Estimates, from a fitted model

compound | ML-estimated band gap [electron volts]
RbMn3GeSe7, 1.43
orthorhombic K2PdS2 (#71), 1.71
NaHg2GaSe4, 1.61
K0.96Na0.04ScSe2O6 (Pnma), 5.35
Li4SO5, 7.55
Al1.43Ga0.57O3, 7.17
Tl2Sr3Se4, 2.22
Sn0.14TePb0.86, 0.17
Sc3GeBi2H3O11, 3.64
Ba3ZnSe4, 2.81
Nb3Si0.16Sb1.84Te5, 0.37
cubic Cs6PS5F (#216), 3.06
MgSc4N2O10, 3.65
TaSe2Cl, 1.05
Tb3Ta0.9Nb0.1O7, 4.06
Gd2TiO5, 4.19
PdSeO, 1.08
Gd5Ag3GeS11, 2.38
Sr3S3ClO8, 5.40
LiV3Pb4O12, 2.79
Tb4InEuS9, 1.55
CdBrO, 3.12
Al1.94B0.06O3, 8.06
HgGdCuTe3, 0.86